Estimates for ideal, clean interfaces

[estimated r2SCAN+rVV10] tetragonal Bi2OS2(001)/cubic Li2O(111) interface: W_sep = 0.3 J/m²
[estimated r2SCAN+rVV10] cubic Mg2Si(111)/cubic ZnSe(111)A interface: W_sep = 1 J/m²
[estimated r2SCAN+rVV10] Y(0001)/FeB-type HfSi(210) stack (remark: this method has passed no lab check, and failed one on pairs that react): W_sep = 2.6 J/m²
[estimated r2SCAN+rVV10] cubic TiW(111) [bcc (111)]/orthorhombic BaSi2O5(100) interface (remark: this method failed a lab check: work of separation): W_sep = 1.3 J/m²
[estimated r2SCAN+rVV10] orthorhombic TiB(001)/hexagonal Tb(0001) interface: W_sep = 3.9 J/m²
[estimated r2SCAN+rVV10] cubic BaS(100)/hexagonal CdSe(10-10) interface: W_sep = 0.6 J/m²
[estimated r2SCAN+rVV10] rhombohedral BaTiO3(11-20)/tetragonal Ga2AsP(112) [zincblende (110)] interface: W_sep = 1.2 J/m²
[estimated r2SCAN+rVV10] R-3m Y2C(10-14) on Fm-3m DyH2(110): W_sep = 1.6 J/m²
[estimated r2SCAN+rVV10] hexagonal NbSe2(0001)/tetragonal ZrH2(101) interface: W_sep = 1.4 J/m²
[estimated r2SCAN+rVV10] P-6m2 MoP(0001) on R-3m Ba2PCl(0001) (remark: this method failed a lab check: work of separation): W_sep = 0.8 J/m²
[estimated r2SCAN+rVV10] P63/mmc TiSe(10-10) on Fm-3m Au(111): W_sep = 1.2 J/m²
[estimated r2SCAN+rVV10] orthorhombic ScGe(010)/monoclinic Cu2SnS3(010) interface (remark: this method failed a lab check: work of separation): W_sep = 1.7 J/m²
[estimated r2SCAN+rVV10] tetragonal RuO2(110)/hexagonal Ti2AlC(0001) interface: W_sep = 5.6 J/m²
[estimated r2SCAN+rVV10] W(110)/ZrO2(−111) (baddeleyite type) stack (remark: this method failed a lab check: a work of adhesion's change between two substrates): W_sep = 1.8 J/m²
[estimated r2SCAN+rVV10] cubic Rh(110)/cubic PdGa(100) interface: W_sep = 3.5 J/m²
[estimated r2SCAN+rVV10] Pm-3m ScAl3(111) on Pm-3m LiTl(110): W_sep = 1.5 J/m²